| compound | functional | remark | n-type Schottky barrier height [eV] |
|---|---|---|---|
| interface between CuGa$_{2}$ and Si(110), with Ca segregated at the interface | ML-r²SCAN with HSE06 band edges | this method failed a lab check | 0.52 |
| interface between Ti$_{3}$SiC$_{2}$ and 4H-SiC(0001) | ML-r²SCAN with HSE06 band edges | this method failed a lab check | 1.16 |
| interface between Pd$_{2}$Ge and AlN(10$\bar{1}$0) | ML-r²SCAN with HSE06 band edges | this method failed a lab check | 3.04 |
| interface between YSn$_{3}$ and GaN(000$\bar{1}$) | ML-r²SCAN with HSE06 band edges | this method failed a lab check | 0.49 |
| Ti2Pd3 on ZnO(000-1) | ML-r²SCAN with HSE06 band edges | this method failed a lab check | 0.20 |
| interface between Nb$_{4}$N$_{5}$ and GaN(10$\bar{1}$0) | ML-r²SCAN with HSE06 band edges | this method failed a lab check | 0.76 |
| Zr3Au on ZnTe(001) | ML-r²SCAN with HSE06 band edges | this method failed a lab check | 1.09 |
| interface between PtSn$_{4}$ and GaSb(110) | ML-r²SCAN with HSE06 band edges | this method failed a lab check | 0.46 |